Approximate values from a learned model for possibly hypothetical materials (not simulated directly):

rhombohedral B6 Ga1 O18 Sc1 Sr6 (#148), v_B, at the defect's most favorable μ limit
functional: ML-r²SCAN with HSE06 band edges
remark: further charges may be stable
formation energy (E_F = E_g/2): 2.2 eV

TaSi (Cmcm), neutral Ta vacancy, Ta-rich
functional: ML-r2SCAN meta-GGA
formation enthalpy: 1.6 eV

monoclinic Cs1 Ge2 P3 Si1 (#12)
functional: ML-r²SCAN and r²SCAN+rVV10
ion-clamped dielectric constant: 6.9

ZnSnO3 (R-3), Br on O's site
functional: ML-HSE06 hybrid DFT
remark: further charges may be stable
charge-state transition level (+/0) referenced to the VBM: 3.3 eV

monoclinic Cd2 Nb1 O6 Sc1 (#14)
functional: ML-r2SCAN meta-GGA
compression modulus: 181 GPa

amorphous Ge23Te49Se28
functional: ML-r²SCAN+rVV10
remark: a learned potential made the glass
mass density: 5.0 g/cm^3

orthorhombic Ca1 P2 Si1(100) (#43), from the bulk band edges
functional: ML-HSE06 hybrid DFT
valence band maximum below the vacuum level: 5.1 eV

ZrSiSe/monolayer MoSSe (S side down) junction
functional: ML-r²SCAN+rVV10 with HSE06 band edges
remark: this method failed a lab check
Φ_Bn: 0.6 eV

cubic Al1 Mn2 W1 (#225)
functional: ML-r2SCAN meta-GGA
plasma frequency ω_p: 3.6 eV

tetragonal As3 Ca2 Cu1 Pd4 (#115)
functional: ML-r2SCAN meta-GGA
predicted energy gap: 0.0 eV

trigonal C5 Ti6 (#151)
functional: ML-r2SCAN meta-GGA
formation energy: -1.0 eV atom⁻¹

rhombohedral As2 Ca3 O8(01-12) (#166), from the bulk band edges
functional: ML-HSE06 hybrid DFT
valence band maximum below the vacuum level: 8.0 eV

Hf (P6/mmm), dilute Si solute
functional: ML-r2SCAN meta-GGA
solution energy referenced to the solute's elemental chemical potential: -0.6 eV

monolayer MoSSe (Se side down) on RuAl(110)
functional: ML-r²SCAN+rVV10 with HSE06 band edges
remark: this method failed a lab check
Φ_Bn: 0.9 eV

amorphous 89GeO2–11ZrO2 (mol%)
functional: ML-r²SCAN+rVV10
remark: a learned potential made the glass
per-atom formation energy: -1.9 eV atom⁻¹

tetragonal Ca1 Se4 Y2(100) (#119)
functional: ML-r²SCAN+rVV10
valence band maximum below the vacuum level: 5.4 eV

orthorhombic La4 P1 Zn5(150) (#63)
functional: ML-r²SCAN+rVV10
specific surface energy: 1.1 J m⁻²

orthorhombic Sn1 Zr1 (#63), Sn_i migration, path: the easiest
functional: ML-r²SCAN on a learned potential's paths
barrier height for migration: 0.5 eV

tetragonal In2 Mg1 S4 (#82)
functional: ML-r²SCAN+rVV10, quasi-harmonic to first order
α_V/3 at 300 K (r2SCAN): 6 ppm/K

Be6Cu3Sn2O11 (Cmc21)
functional: ML-r²SCAN, averaged at 300 K, over all directions
⟨m_h*⟩: 4 m0

GeCoS3 (Pnma)
functional: ML-r²SCAN+rVV10
formation energy: -0.4 eV atom⁻¹

amorphous 53.2MgO–20.1Al2O3–9.7Ta2O5–16.9SiO2 (mol%)
functional: ML-HSE06 hybrid DFT
remark: a learned potential made the glass
predicted band gap E_g including band-tail states: 5.2 eV

C8H21O4PS (P-1), interstitial O, in the growth that favours it most
functional: ML-r²SCAN with HSE06 band edges
remark: further charges may be stable
formation energy (E_F = E_g/2): 2.3 eV

hexagonal As1 B1 O3 Sr3 (#194), As_B, at the defect's most favorable μ limit
functional: ML-r²SCAN with HSE06 band edges
remark: further charges may be stable
formation energy (E_F = E_g/2): 1.6 eV